To the reader: each result here is what a machine-learned model estimates the named functional would give, not a calculation or measurement. Some random noise has been added.

For the segregation energy per atom (most stable interface position minus a position inside the semiconductor) of one chlorine atom in an interstitial position at the plane of contact between In0.9P0.1O1.6 and Si(001) (remark: an idealized interface; a learned potential made the glass), ML-estimated r²SCAN yields about -5.0 eV.
Turning to substitutional bismuth on the Si site at the plane of contact between Hf0.9Si0.1O1.45N0.36 and SiGe(001) (remark: an idealized interface; a learned potential made the glass), the ML-estimated r²SCAN segregation energy (energy change on moving the dopant from inside the semiconductor to its most stable interface site) amounts to -0.6 eV.
With the ML-estimated r²SCAN functional, the interfacial segregation energy for interstitial ruthenium in the interfacial region of Hf5Si3/Ge(111) (remark: an idealized interface) works out to about -2.51 eV.
The dopant segregation energy (positive if the dopant prefers the semiconductor interior to every interface site) obtained with ML-estimated r²SCAN for an extra oxygen atom between lattice sites where CaSi meets Si(110) (remark: an idealized interface) is about -2.26 eV.
Applied to the YGa2/SiGe(110) interface with a single tantalum interstitial (remark: an idealized interface), ML-estimated r²SCAN gives the segregation energy (dopant energy at the best interface site minus that inside the semiconductor) as -1.23 eV.
The ML-estimated r²SCAN functional places the dopant segregation energy for a substitutional magnesium atom in the interfacial region of CaGe/Ge(110) (remark: an idealized interface) at -0.7 eV.
For one magnesium atom in place of a host Si atom where HfRh (relaxed from COD 1522742) meets Si(111) (remark: an idealized interface), we find the ML-estimated r²SCAN segregation energy to be -3.09 eV.
